Calculated results with some random noise added

crystal & space group & system & theory & remark & result \\
\hline
rutile GeO2 & - & As at a site normally held by Ge with the Si_Ge substitutional defect as its nearest neighbour & approximate HSE06 & - & binding energy with pair and constituents neutral -0.09 eV \\
C & Fd-3m & Si_C-Si_C pair & approximate HSE06 & - & E_B (neutral) -2.26 eV \\
tungstenite (WS2) & P63/mmc & Mo on W's site next to a vacancy of W & approximate HSE06 & Mo_W–v_W(-3) may not be converged; v_W(-3) may not be converged & energy released by the reaction Mo_W(0) + v_W(-3) → Mo_W–v_W(-3) 0.17 eV \\
monoclinic HfO2 & - & complex of Al at a Hf site and a S atom occupying an O site & approximate HSE06 & Al_Hf–S_O(+7) has rearranged away from the named sites; the host may rearrange around Al_Hf–S_O(+7); Al_Hf–S_O(+7) may not be converged; the host may rearrange around Al_Hf(+1); the host may rearrange around S_O(+6); S_O(+6) may not be converged; a level of Al_Hf–S_O may be missing & binding energy of the pair in charge state +7 4.15 eV \\
wurtzite ZnO & - & Ag at a site normally held by Zn paired with substitutional In on the Zn site at nearest-neighbour distance & approximate HSE06 & - & defect-pair binding energy for Ag_Zn(-1) + In_Zn(+1) → Ag_Zn–In_Zn(0) 0.43 eV \\
h-BN & P63/mmc & complex of the N monovacancy and a single Be atom replacing B at nearest-neighbour separation & approximate HSE06 & - & energy released by the reaction Be_B(-1) + v_N(0) → Be_B–v_N(-1) 1.63 eV \\
Si2N2O & Cmc21 & complex of an Al_Si substitution and a B_Si substitution & approximate HSE06 & - & fixed-charge binding energy (q = +1) 0.4 eV \\
β-Si3N4 & - & 1NN complex of substitutional Ti on the Si site with Al on the Si sublattice & approximate HSE06 & - & energy released by the reaction Al_Si(-1) + Ti_Si(-1) → Al_Si–Ti_Si(-2) -0.84 eV \\
cubic In2O3 & - & Mg on In's site next to Zr on In's site & approximate HSE06 & - & binding energy (positive if they attract) (Mg_In(-1) + Zr_In(+1) → Mg_In–Zr_In(0)) 0.56 eV \\
zinc-blende GaAs & F-43m & complex of substitutional In on the Ga sublattice and S in place of one As atom & approximate HSE06 & - & fixed-charge binding energy for In_Ga(0) + S_As(+1) → In_Ga–S_As(+1) 0.55 eV \\
silicon & - & gold on the silicon site paired with interstitial carbon & approximate HSE06 & Au_Si–C_i(+1) can rearrange into a lower defect; Au_Si–C_i can rearrange into a lower defect & binding energy for Au_Si(0) + C_i(+1) → Au_Si–C_i(+1) 1.45 eV \\
rutile (TiO2) & - & 1NN complex of a vacancy on the Ti sublattice with the F-on-O substitution & approximate HSE06 & sensitive to the host's soft mode; the host may rearrange around F_O–v_Ti(+1); F_O–v_Ti can rearrange into a lower defect; the host may rearrange around v_Ti(0) & stabilization energy of the pair in F_O(+1) + v_Ti(0) → F_O–v_Ti(+1) 0.07 eV \\
alpha-CaF2 & - & F_i defect next to a single La atom replacing Ca & approximate HSE06 & the host may rearrange around La_Ca–F_i(-1) & fixed-charge binding energy (q = -1) 0.54 eV \\
crystalline InGaZnO4, with Ga and Zn ordered in rows & - & N on O's site next to interstitial H & approximate HSE06 & - & binding energy in the neutral charge state 2.27 eV \\
tetragonal SrTiO3 & I4/mcm & first-neighbour pair formed by a vacancy on the O sublattice and Na substituting for Sr & approximate HSE06 & sensitive to the host's soft mode; the perfect host can distort, which the reference lacks & binding energy (positive if they attract) (Na_Sr(-1) + v_O(+2) → Na_Sr–v_O(+1)) -0.03 eV \\
bulk 2H-MoS2 & - & interstitial H next to interstitial H & approximate HSE06 & - & binding energy with the Fermi level at mid-gap 1.97 eV \\
cubic Y2O3 & Ia-3 & F_O-V_O pair & approximate HSE06 & - & binding energy (positive if they attract) (F_O(0) + v_O(0) → F_O–v_O(0)) 0.11 eV \\
zinc-blende SiGe & - & nearest-neighbour pair of C at a site normally held by Si and one O atom in an interstitial position, an ordered alloy & approximate HSE06 & C_Si–O_i(0) can rearrange into a lower defect; C_Si(0) can rearrange into a lower defect & stabilization energy of the pair in C_Si(0) + O_i(0) → C_Si–O_i(0) 1.02 eV \\
zinc-blende GaP & F-43m & complex of substitutional silicon on the gallium sublattice and silicon at a gallium site & approximate HSE06 & - & energy gain upon Si_Ga(+1) + Si_Ga(+1) → Si_Ga–Si_Ga(+2) -0.6 eV \\
monoclinic ZrO2 & - & complex of an Al atom occupying a Zr site and a Si_Zr substitution & approximate HSE06 & - & binding energy (positive if they attract) (Al_Zr(0) + Si_Zr(0) → Al_Zr–Si_Zr(0)) 0.97 eV \\
c-BAs & - & Be-on-B substitution paired with Si substituting for As at nearest-neighbour distance & approximate HSE06 & - & binding energy (positive if they attract) (Be_B(-1) + Si_As(-1) + 2 h⁺ → Be_B–Si_As(0)) 0.16 eV \\
Hf0.5Zr0.5O2 in hafnia's polar orthorhombic form, with Hf and Zr in alternate (001) planes & - & one W atom in place of a host Hf atom and Al at a site normally held by Zr on neighbouring sites & approximate HSE06 & - & binding energy of the complex formed via Al_Zr(-1) + W_Hf(+1) → Al_Zr–W_Hf(0) 0.2 eV \\
zinc-blende InP & F-43m & complex of an interstitial H atom and interstitial H at nearest-neighbour separation & approximate HSE06 & - & fixed-charge binding energy for H_i(-1) + H_i(+1) → H_i–H_i(0) 1.91 eV \\
hexagonal La2O3 & P-3m1 & N_O-V_La pair & approximate HSE06 & the host may rearrange around N_O–v_La(0); the host may rearrange around v_La(0) & neutral-state association energy 3.93 eV \\